According to ML-r2SCAN+rVV10 with HSE06 band edges, monolayer InSe on Rh(100) (remark: this method failed a lab check) has a Schottky barrier Φ_n of 0.70 eV.
According to ML-r2SCAN+rVV10 with HSE06 band edges, a Sb(011̄2) contact to monolayer BiOCl (remark: this method failed a lab check) has a Schottky barrier Φ_n of -0.17 eV.
According to ML-r2SCAN+rVV10 with HSE06 band edges, a TaSe₂ contact to monolayer Sb₂Te₃ (remark: this method failed a lab check) has a Schottky barrier Φ_n of 0.56 eV.
According to ML-r2SCAN+rVV10 with HSE06 band edges, monolayer InSe on Zn(10-10) (remark: this method failed a lab check) has a Schottky barrier Φ_n of 0.24 eV.